formula  functional  remark  predicted optical band gap (Tauc) [eV]
amorphous Si52Hf48 oxide  ML-r²SCAN with HSE06's shift  a learned potential made the glass; this method failed a lab check  6.02